Estimates for ideal, clean interfaces

With ML-predicted r²SCAN+rVV10, we obtain for the cubic Ca(111)/L12-ordered CuAu3(111) interface an interfacial work of separation of 2.6 J m⁻². Calculations on P6/mmm YCu5(10-10) on Pmmn Ag3Sn(001) with ML-predicted r²SCAN+rVV10 yield an interfacial work of separation of 2.3 J m⁻². With ML-predicted r²SCAN+rVV10, we obtain for the cubic HoTl(110)/cubic InSb(110) interface (remark: this method failed a lab check: work of separation) an interfacial work of separation of 1.4 J m⁻². With ML-predicted r²SCAN+rVV10, we obtain for the cubic Mo3Ge(100)/CaCu5-type YCo5(10-10) interface an interfacial work of separation of 4.6 J m⁻². With ML-predicted r²SCAN+rVV10, we obtain for the cubic BaSe(100)/orthorhombic CaCl2(100) interface an interfacial work of separation of 0.2 J m⁻². With ML-predicted r²SCAN+rVV10, we obtain for the trigonal AgScSe2(0001)/trigonal Nd2O2S(0001) interface an interfacial work of separation of 1 J m⁻². With ML-predicted r²SCAN+rVV10, we obtain for the tetragonal MoO2(101)/cubic YZn(110) interface an interfacial work of separation of 2.9 J m⁻². With ML-predicted r²SCAN+rVV10, we obtain for the hexagonal Ru7B3(10-10)/CuAu-type NbIr(110) interface an interfacial work of separation of 5.3 J m⁻².